Estimates, from a fitted model

Columns: ML-estimated volume modulus [gigapascals]; ML-estimated formation enthalpy [eV/atom]
Al0.4Ga0.6PO4 (C2221) | 21.6, -2.68
WGe4 | 139, 0.00
Ca2Dy3S2P3O20 | 106, -2.96
Tl1.79Cu0.21Zn2O7 (Fd-3m) | 142, -0.93
Mn2.43Fe0.47Ca0.12Al0.495In1.485Si3O12 | 159, -2.62
BaCd2O3 | 102, -1.89
In2Sc | 70, -0.50
Gd4GeI1.8F4.2 | 51, -2.84
Na2GaAs2 | 31.6, -0.49
YCr(PO4)2 | 83, -2.88
Er6Mo | 51, -0.04
(NH4)2NaCrCl6 (Fm-3m) | 20.5, -0.95
Sr2NiO2Mg2Se2 | 65, -2.13
Tl2Se5 | 18.6, -0.15
Dy6Cr23 (Fm-3m) | 102, 0.09
MoCl6 | 11.3, -0.88